Surrogate-model predictions

cubic Mo₃Ga(111) on top of hexagonal YGa₂(112̄0)
functional: ML-estimated r²SCAN+rVV10
work of separation: 3.69 J/m²

hexagonal SrPd₅(101̄0) on top of hexagonal ZnO(101̄0)
functional: ML-estimated r²SCAN+rVV10
remark: this method failed a lab check: work of separation
work of separation: 1.86 J/m²

CsCl-type LiTl(110) on top of orthorhombic RuAs₂(010)
functional: ML-estimated r²SCAN+rVV10
remark: this method failed a lab check: work of separation
work of separation: 1.4 J/m²

cubic LaS(100) on top of monoclinic HfTe₃(001)
functional: ML-estimated r²SCAN+rVV10
work of separation: 1.42 J/m²

antifluorite Ir₂P(110) on top of cubic Mo₃Ga(110)
functional: ML-estimated r²SCAN+rVV10
work of separation: 5.17 J/m²

I41/amd CaCrO4(100) on P-4m2 HgCdTe2(100) [zincblende (110)]
functional: ML-estimated r²SCAN+rVV10
work of separation: 0.49 J/m²

tetragonal FePt(001) on top of cubic Cu₃Au(100)
functional: ML-estimated r²SCAN+rVV10
work of separation: 4.57 J/m²

Pm-3m HoHg(110) on Fm-3m TbTe(100)
functional: ML-estimated r²SCAN+rVV10
work of separation: 1.35 J/m²

Ruddlesden-Popper Ca₃Ti₂O₇(100) on top of cubic Ar(100)
functional: ML-estimated r²SCAN+rVV10
work of separation: 0.19 J/m²

cubic LaPb₃(110) on top of tetragonal Nb₅Ge₃(110)
functional: ML-estimated r²SCAN+rVV10
work of separation: 2.34 J/m²

tetragonal TiAl₃(001) on top of pyrite-type PtAs₂(100)
functional: ML-estimated r²SCAN+rVV10
remark: this method failed a lab check: work of separation
work of separation: 2.79 J/m²

I4/mmm K2MgH4(001) on P63/mmc WS2(0001)
functional: ML-estimated r²SCAN+rVV10
work of separation: 0.29 J/m²